Surrogate-model predictions

formula  theory  remark  separation work [J/m2]
ScGe(001)/Al(110)  estimated r²SCAN+rVV10  -  1.61
HfSiO4(110)/AlGaN2(100) [wurtzite (11-20)]  estimated r²SCAN+rVV10  -  1.21
TiO2(101) (I41/amd)/FeAs2(010)  estimated r²SCAN+rVV10  -  0.55
NbIr(100)/ZnCN2(110)  estimated r²SCAN+rVV10  this method failed a lab check: work of separation  1.59
P4/mmm FePt(100) on I4/mcm Mo2B(211)  estimated r²SCAN+rVV10  -  4.83
P-6m2 WC(11-20) on P-3m1 PdTe2(0001)  estimated r²SCAN+rVV10  -  1.82
Nb3Sn(110)/GaF3(01-12)  estimated r²SCAN+rVV10  this method failed a lab check: work of separation  1.91
P63mc CdBr2(0001) on Pnnm FeAs2(001)  estimated r²SCAN+rVV10  -  0.36